{"compound": "Sc6MoCu2", "space_group": "P-62m", "method": "ML-DFT (r2SCAN)", "ε_2^inter(1.5 eV)": 26.1}
{"compound": "Nb4Fe5C3S2", "space_group": "P1", "method": "ML-DFT (r2SCAN)", "ε_2^inter(1.5 eV)": 29.3}